A fitted model's guesses for real and hypothetical materials (not calculations).

crystal  space group  functional  valence spin splitting coefficient α [eV Å]
Sn4Ca3P6  P21/m  ML-r2SCAN + SOC  0.0000
VYTeS3  P-1  ML-r2SCAN + SOC  0.0000
C11H9ClTa2O4  P-1  ML-r2SCAN + SOC  0.0000
Sr9H17CN3O6  P-1  ML-r2SCAN + SOC  0.0000
K3Y3PaS8  R-3m  ML-r2SCAN + SOC  0.0000
RbAg2TaSe4  Ama2  ML-r2SCAN + SOC  0.1173
Al2Li3Rb4Sb4P3  I222  ML-r2SCAN + SOC  0.1503
Mg2ScO2(PO4)  C2/c  ML-r2SCAN + SOC  0.0000